Machine-learning estimates for known or invented materials (not first-principles results):

Crystal & Symmetry & System & Method & Remark & Result \\
\hline
6H-SiC(000-1)–Re interface & - & - & ML-r²SCAN & - & interfacial energy σ 1.88 J/m2 \\
junction between La₀.₅Bi₀.₅Ga₀.₅Sc₀.₅O₃ and BaTi₀.₂₅Ge₀.₇₅O₃, strained to Ba₀.₅Ca₀.₅ZrO₃ (001) & - & - & an ML model of a dielectric-dependent hybrid with spin–orbit coupling & this method failed a lab check & CBO (BaTi₀.₂₅Ge₀.₇₅O₃ relative to La₀.₅Bi₀.₅Ga₀.₅Sc₀.₅O₃) -1.74 eV \\
triclinic Bi₂Zr₁₃Te₃As & P-1, #2 & - & ML-r²SCAN & - & bulk modulus 106 GPa \\
non-crystalline Fe₀.₆₂B₀.₁₈W₀.₁₂C₀.₀₈ & - & - & ML-r²SCAN & a learned potential made the glass & per-atom formation energy 0.15 eV atom⁻¹ \\
rhombohedral RhCr₂N(11-20) surface & R3m, #160 & - & ML-r²SCAN & - & work function φ 4.15 eV \\
Ba12Ag6N & R-3 & (4-3-11) surface & ML-r²SCAN & - & work function φ 2.39 eV \\
tetragonal Ni₂Sc₂Ge(1 0 0) surface & P4/mbm, #127 & - & ML-r²SCAN & - & work function φ 3.26 eV \\
hexagonal Ba & P6₃/mmc, #194 & dilute Mg dopant & ML-r²SCAN & - & solution energy relative to the elemental solute 0.28 eV \\
cubic InPd₂Bi & Fm-3m, #225 & neutral bismuth vacancy, in the bismuth-rich limit & ML-r²SCAN & - & formation enthalpy 0.67 eV \\
orthorhombic ordered Mg₀.₅Zn₀.₅CaO₂ & Imma, #74 & - & ML-HSE & - & high-frequency dielectric constant ε∞ 3.56 \\
AlGaAs₂(001)–Zr₂Rh interface & - & - & ML-r2SCAN with HSE06 band edges & this method failed a lab check & electron Schottky barrier 0.73 eV \\
SrAgBiTe3 & P21/m & - & ML-r2SCAN+rVV10 & - & predicted VBM–CBM gap 1.07 eV \\
VRh3 on 3C-SiC(110) & - & - & ML-r2SCAN with HSE06 band edges & this method failed a lab check & electron Schottky barrier 0.75 eV \\
amorphous Si82B18 oxynitride with 37% N & - & - & ML-r2SCAN+rVV10 & a learned potential made the glass & density 2.45 g/cm3 \\
orthorhombic TaCs₇P₄ & Pmn2₁, #31 & - & ML-r²SCAN & - & r2SCAN electronic dielectric constant 5.27 \\
PtSe₂ monolayer contacted by Al(110) & - & - & ML-r2SCAN+rVV10 & - & unrelaxed W_sep 0.85 J/m2 \\
tetragonal Sn₂Zr₅(1 1 2) surface & P4/mmm, #123 & - & ML-r²SCAN & - & ΔE_NH₃* (r2SCAN) -1.42 eV \\
W2Mo2Mn & Cmme & - & ML-r²SCAN & - & unscreened plasma frequency 4.45 eV \\
SiGe(100)–YSb interface & - & - & ML-r2SCAN with HSE06 band edges & this method failed a lab check & electron Schottky barrier 0.46 eV \\
Cs(100)/HgCdTe₂(100) [zincblende (110)] Schottky contact & - & - & ML-r2SCAN+rVV10 with HSE06 band edges & this method failed a lab check & electron Schottky barrier -0.46 eV \\
wurtzite BiIn & - & neutral bismuth vacancy, in the bismuth-rich limit & ML-r²SCAN & - & formation enthalpy 1.83 eV \\
tetragonal Cd₃P₂ & P4₂/nmc, #137 & phosphorus interstitial & ML-HSE & further charges may be stable & (0/-) defect level above the top of the valence band 0.75 eV \\
cubic Ru₃Pd₃Ag₅Zn₅Al₂Sc₂ & F-43m, #216 & - & ML-r²SCAN & - & modulus of rigidity (G) 50 GPa \\
orthorhombic Na₂KBO₃ & Pmmn, #59 & magnesium at the sodium position & ML-r2SCAN with HSE06 band edges & further charges may be stable & (+/0) defect level above the top of the valence band 4.59 eV \\